These calculated values have been blurred a little, so none is exact

Within approximate HSE06, Ge on Ga's site next to a vacancy of O in β-Ga2O3 (remark: at or just beyond a band edge in HSE06) is found to have a E(+1/-1) − E_VBM of 4.13 eV. Within approximate HSE06, a complex of F on the O site and an extra, interstitial O atom in polar orthorhombic HfO2 (Pca21) (remark: F_O–O_i(-1) has rearranged away from the named sites) is found to have a reaction energy gain for F_O(+1) + O_i(-2) → F_O–O_i(-1) of 0.71 eV.